# Output of a DFT surrogate for materials that may not exist (not simulated directly)

ordered InAs0.6P0.4 [C2, #5], missing phosphorus atom by ML-r2SCAN with HSE06 band edges (remark: further charges may be stable) => (0/−) defect level above the top of the valence band 0.78 eV
TcTaO4 [P2/c, #13] by ML-r²SCAN => K_0 238 GPa
a-SiO2/(Lu,Sn)O_x/a-HfO2 (Lu:Sn = 50:50 in the interlayer) by ML-r²SCAN (remark: a learned potential made the glass; this method failed a lab check; the HfO2 is largely crystalline) => Vth change -0.131 V
film of Co3Ni on amorphous ZrO2 by ML-r²SCAN (remark: a learned potential made the glass; this method failed a lab check) => effective workfunction Φ_eff 4.37 eV
GeIrBrF5 [Pna2_1, #33] by ML-r²SCAN => static dielectric constant 6.8
K5SnB6As4 [Cmmm] by ML-r2SCAN and r2SCAN+rVV10 => static dielectric constant 7.9
NH4CrF4 [P4_2/mbc, #135] by ML-r2SCAN+U => m_e* 2.06 m₀
Ca3Ge2PIr6 [P-3, #147] by ML-GGA-PBEsol => estimated band gap E_g 0.00 eV
Sc4Fe7Si [P-3m1] by ML-r²SCAN => shear modulus 77 GPa
LaAl2 [P6/mmm], (10-12) surface by ML-r²SCAN => surface energy 1.21 J m-2
PtTe2 on ZnO(10-10) by ML-r²SCAN => interface energy per unit area 1.11 J m-2
a-ZrSiGeON (22.3 at.% Zr, 12.3 at.% Si, 3.8 at.% Ge, 30.8 at.% O and 30.8 at.% N) by ML-r2SCAN+rVV10 (remark: a learned potential made the glass) => gravimetric density 4.74 g/cm3
DyPtSn [P-62m, #189] by ML-r²SCAN => K_0 121 GPa
BeGeO3 [R-3c], temperature: 300 by ML-r²SCAN => Tr(κ_L)/3 of the isotopically pure material at 300 K (BTE, r2SCAN functional) 22.7 W m⁻¹ K⁻¹
ErAgS2 [I41md] by ML-r2SCANh => static dielectric constant 18.9
BiSO4 [C2], S vacancy by ML-HSE (remark: further charges may be stable) => (+/0) defect level above the top of the valence band 1.47 eV
LiAlO2(100)–K(110) interface by ML-r2SCAN+rVV10 (remark: this method failed a lab check) => ideal work of separation 0.20 J m-2
BeAlAsTe [P3m1, #156] by ML-r2SCAN+rVV10 => K_0 67 GPa
UNi2Bi3P5 [I4/mmm, #139] by ML-r²SCAN => unscreened plasma frequency 3.15 eV
Ba2CaCu2S4 [P-1, #2] by ML-HSEsol => static dielectric constant 12.9
a-SiO2/(Po,Ta)O_x/a-HfO2 (Po:Ta = 75:25 in the interlayer) by ML-r²SCAN (remark: a learned potential made the glass; this method failed a lab check; the HfO2 is largely crystalline) => Vth change -0.865 V
SbSe [Pbcm, #57] by ML-r2SCAN and r2SCAN+rVV10 => electronic dielectric constant 15.9
La2Y8TlPdSe11 [Pm, #6] by ML-r²SCAN => K_0 63 GPa
AgTa0.75Nb0.25O3/PbTiO3 on NaNbO3(001) by an ML model of a dielectric-dependent hybrid with spin–orbit coupling (remark: this method failed a lab check) => conduction-band offset (PbTiO3 minus AgTa0.75Nb0.25O3) -0.01 eV